Learned estimates of DFT results for known or invented materials (not simulated directly).

compound, space group, functional, rms band velocity at the Fermi level [×10⁵ m/s]
Sc5Rh4Sn, P4/mmm, ML-r²SCAN, 5.35
SrCo3As4Ir3, Pm, ML-r²SCAN, 2.32